K2MnV2O7 (C2/c) by ML-r2SCAN and r2SCAN+rVV10 -> electronic permittivity 3.40
orthorhombic Sn$_{2}$Al$_{5}$Na$_{3}$Te$_{5}$ (Cmc2$_{1}$, No. 36) by ML-r2SCAN and r2SCAN+rVV10 -> electronic permittivity 8.3
rhombohedral YGdNa$_{2}$Se$_{4}$ (R$\bar{3}$m, No. 166) by ML-DFT (r2SCAN) -> electronic permittivity by r2SCAN 5.48
EuGe2Te2O13 (P4/mmm) by ML-hybrid DFT (HSE06) -> electronic permittivity 4.01
trigonal Pb$_{2}$BaTeS$_{2}$ (P$\bar{3}$m1, No. 164) by ML-DFT (r2SCAN) -> electronic permittivity by r2SCAN 9.7
triclinic C$_{14}$H$_{8}$N$_{2}$O$_{6}$U (P$\bar{1}$, No. 2) by ML-r2SCAN and r2SCAN+rVV10 -> electronic permittivity 3.31
monoclinic AuBiPb$_{2}$S$_{4}$ (Cm, No. 8) by ML-DFT (r2SCAN) -> electronic permittivity by r2SCAN 11.6
YCa2O2(VO4) (Cmc21) by ML-hybrid DFT (HSE06) -> electronic permittivity 3.27
Ag2Ga2TeS3 (C2) by ML-DFT (r2SCAN) -> electronic permittivity by r2SCAN 7.13
rhombohedral Nb$_{2}$MnNa$_{2}$O$_{5}$ (R3m, No. 160) by ML-HSE06, on the structure from r2SCAN -> electronic permittivity in HSE06 5.80
orthorhombic Hg$_{3}$Cu$_{10}$Ba$_{2}$Ge$_{3}$Se$_{12}$S$_{4}$ (Pmn2$_{1}$, No. 31) by ML-DFT (r2SCAN) -> electronic permittivity by r2SCAN 10.6
triclinic Pd$_{3}$NbU$_{2}$Na$_{2}$KSe$_{9}$ (P$\bar{1}$, No. 2) by ML-DFT (r2SCAN) -> electronic permittivity 10.6
tetragonal BeMgSe$_{2}$ (I$\bar{4}$2d, No. 122) by ML-DFT (r2SCAN) -> electronic permittivity 4.97
monoclinic MoOH·H$_{2}$O (C2/m, No. 12) by ML-hybrid DFT (HSE06) -> electronic permittivity 3.71
orthorhombic BaSi$_{2}$O$_{2}$N$_{2}$ (Cmc2$_{1}$, No. 36) by ML-DFT (r2SCAN) -> electronic permittivity 3.55
ZnPdScO4 (C2/c) by ML-DFT (r2SCAN) -> electronic permittivity 6.36